Estimated by a model fitted to DFT

[ML-predicted r2SCAN] Sc2O3 (Ia-3), interstitial Pd diffusion, bixbyite, charge +1: rate-limiting migration barrier = 1.24 eV